CsYCdSe3 (space group Cmcm, #63), (010) facet by ML-r2SCAN -> ionization energy 3.15 eV
AuSeBr (space group Pmmn, #59), (001) facet by ML-r²SCAN+rVV10 -> ionization energy 6.36 eV
Li3TlTiS4 (space group P-43m, #215), (100) facet by ML-r²SCAN+rVV10 -> ionization energy 5.66 eV
Pb2CdBr6 (space group P-3, #147), (10-11) facet by ML-r²SCAN+rVV10 -> ionization energy 6.99 eV